These calculated values have been blurred a little, so none is exact

approximate r2SCAN predicts that the Ga interstitial with charge +3 in In2O3 (bixbyite) has a migration barrier (in all three dimensions) of 1.13 eV.